According to ML-r²SCAN, cubic Ni4 Pt1 Zr1 (F4̄3m, #216) has a wavelength (dip in reflectance) of 448 nm.
According to ML-r²SCAN, tetragonal Al4 Be15 Si1 (P4/mmm, #123) has a wavelength (dip in reflectance) of 568 nm.